ML-DFT-HSE06 predicts that rhombohedral KInO2 (potassium indium oxide) (R-3m) has a formation energy per atom of -1.64 eV atom⁻¹.

an ML model of a dielectric-dependent hybrid+SOC predicts that SrZr0.25Ti0.75O3/NaTa0.5Nb0.5O3 on AgNbO3(001) (remark: this method failed a lab check) has a CBO (NaTa0.5Nb0.5O3 − SrZr0.25Ti0.75O3) of -0.13 eV.

ML-r²SCAN+rVV10 with HSE06 band edges gives a monoclinic ZrSe3(001)/monoclinic Nb2O5(100) junction a VBO (ZrSe3 − Nb2O5) of 2.71 eV.

ML-r²SCAN+rVV10 predicts that the (110) surface of CaTi4ZnO10 (Cc) has an E_surf of 1.11 J/m^2.

ML-DFT-r2SCAN gives monoclinic Hf3ZnCu2SnTe4Se3 (Cm) (remark: without LO-TO splitting) a top zone-centre optical mode of 221 cm⁻¹.

ML-r²SCAN+rVV10 with HSE06 band edges gives NiAl(110) on top of GaPO4(01−12) an n-type Schottky barrier of 2.31 eV.

ML-DFT-r2SCAN gives a (211)-oriented surface of cubic Cu3Ti3O8 (copper titanium oxide) (P4_332) an E_surf of 0.89 J/m^2.

ML-r²SCAN+rVV10 gives In–Ag–As–Te glass (38 at.% In, 15 at.% Ag, 18 at.% As and 29 at.% Te) (remark: a learned potential made the glass) a volumetric mass density of 6.52 g cm⁻³.

ML-DFT-HSE06 gives orthorhombic SnTlCl3 (tin thallium chloride) (Pnma) an estimated energy gap of 3.42 eV.

ML-RPBE gives a (110)-oriented surface of orthorhombic BiCu2SbS4 (Pmc2_1) an Ead of N using RPBE of 1.96 eV.

ML-DFT-HSE06 gives monoclinic Cu2CoB2O6 (P2_1/c) an estimated energy gap of 3.09 eV.

ML-r²SCAN+rVV10 predicts that In(101) on top of Ti2N(101) (remark: this method failed a lab check) has a work of separation of 2.33 J/m^2.

ML-DFT-r2SCAN predicts that Sr3Y on amorphous Al2O3 (remark: a learned potential made the glass; this method failed a lab check) has a metal gate effective work function of 3.27 eV.

ML-r²SCAN+rVV10 with HSE06 band edges gives a cubic GaN(110)/cubic PbSe(100) junction a VBO (GaN − PbSe) of -1.58 eV.

ML-DFT-r2SCAN predicts that monoclinic Ba(BrO3)2·H2O (C2/c) (at a temperature of 300 K) has an isotopically pure κph of 1.27 W/m·K.

ML-DFT-r2SCAN gives a (11-22)-oriented surface of hexagonal TaTiCo2SnB2 (P-6m2) an E_vac − EF of 4.30 eV.